Neural-network predictions (not calculations).

Calculations on ZrSi(010) [Cmcm] on top of BaNb2O6(001) [C222_1], lattice match 2 with ML-r2SCAN+rVV10 (remark: this method failed a lab check) yield a work of separation (WoS) of 1.20 J/m².

With ML-r2SCAN+rVV10, we obtain for Fm-3m CoSi2(110) on Fm-3m LaH2(111) (remark: this method failed a lab check) a work of separation (WoS) of 2.37 J/m².

With ML-r2SCAN+rVV10, we obtain for TaNi3(001) [Pmmn] on top of CrO2(100) [P4_2/mnm] (remark: this method failed a lab check) a work of separation (WoS) of 3.12 J/m².

Calculations on CuGaS2(101) [I-42d] on top of ZrGeO4(112) [I4_1/a] with ML-r2SCAN+rVV10 (remark: this method failed a lab check) yield a work of separation (WoS) of 1.04 J/m².

Calculations on I4/mmm Sr3Ti2O7(001) on I-42m Cu2CdSiTe4(001) with ML-r2SCAN+rVV10 (remark: this method failed a lab check) yield a work of separation (WoS) of 0.68 J/m².

Calculations on Ni3Sn4(100) [C2/m] on top of LaGaO3(100) [Pnma] with ML-r2SCAN+rVV10 (remark: this method failed a lab check) yield a work of separation (WoS) of 1.54 J/m².

With ML-r2SCAN+rVV10, we obtain for Immm RbO(011) on Cc Ga2Se3(010) (remark: this method failed a lab check) a work of separation (WoS) of 0.41 J/m².

Calculations on Im-3m W(110) on R-3m RbTmO2(0001) with ML-r2SCAN+rVV10 (remark: this method failed a lab check) yield a work of separation (WoS) of 0.46 J/m².

Calculations on Bi2O2Te(112) [I4/mmm] on top of YGe(111) [Cmcm] with ML-r2SCAN+rVV10 (remark: this method failed a lab check) yield a work of separation (WoS) of 1.35 J/m².

Calculations on PtCoO2(0001) [R-3m] on top of SrZrO3(010) [Pnma], lattice match 2 with ML-r2SCAN+rVV10 (remark: this method failed a lab check) yield a work of separation (WoS) of 2.55 J/m².

Calculations on TiC(100) [Fm-3m] on top of Ca3PN(110) [Pm-3m] with ML-r2SCAN+rVV10 (remark: this method failed a lab check) yield a work of separation (WoS) of 0.88 J/m².

Calculations on Co2AlSi2(0001) [P-3m1] on top of Nb(110) [Im-3m], lattice match 2 with ML-r2SCAN+rVV10 (remark: this method failed a lab check) yield a work of separation (WoS) of 4.12 J/m².